Estimated by a model fitted to DFT

wurtzite ZnO, Sn_Zn-Cr_i complex | ML-HSE06 | complex binding energy with E_F at the valence band's top -2.3 eV
monoclinic Ga2O3, extra, interstitial Co atom beside a missing Ga atom | ML-estimated HSE06 (remark: shallow levels aren't counted) | (+1/0) level measured from the valence band maximum 1.02 eV
GaSb-I, nitrogen interstitial beside selenium replacing an antimony atom | estimated HSE06 | Fermi-level-dependent binding energy at the conduction band's bottom 0.71 eV
SrTiO3 (I4/mcm), mobile interstitial I with charge +3, tetragonal | estimated HSE06 | diffusion barrier 1.57 eV
In0.5Ga0.5As, with In and Ga in alternate (001) planes (the real alloy is mostly random), Cl_As-K_i pair | ML-HSE06 | complex binding energy, Cl_As(+2) + K_i(+1) → Cl_As–K_i(+3) -0.55 eV
ferroelectric orthorhombic HfO2, In substituting for Hf paired with a Cu interstitial | ML-HSE06 (remark: shallow levels aren't counted) | energy of the -3/-4 transition above the valence band top 5.99 eV
diamond cubic Si, extra, interstitial chlorine atom next to an extra, interstitial fluorine atom | ML-estimated HSE06 | binding energy with the Fermi level at the valence band's top 0.17 eV
cubic BN, C occupying one B site as a nearest neighbour of a single K interstitial | estimated HSE06 (remark: shallow levels aren't counted) | ε(+2/0) referenced to the valence band edge 3.78 eV
alpha-Al2O3 (R-3c), P on the O site paired with a Fe_i interstitial | surrogate HSE06 (remark: shallow levels aren't counted) | ε(+8/+6) − E_V 0.06 eV
wurtzite AlN, nearest-neighbor pair of an extra, interstitial Be atom and P replacing a N atom | ML-HSE06 | pair binding energy (P_N(0) + Be_i(0) → P_N–Be_i(0)) 0.4 eV
zinc-blende InP, one Na atom in place of a host In atom and Ag occupying one In site side by side | estimated HSE06 | neutral complex dissociation energy 0.72 eV
α-GaN, substitutional Mo on the Ga sublattice next to a Ga vacancy | ML-HSE06 (remark: shallow levels aren't counted) | transition level above valence band (+2/+1) 0.66 eV